C6N6NiRbTl3 (P312, trigonal)
functional: ML-DFT-r2SCAN
predicted change in band gap per unit volumetric strain: 4.21 eV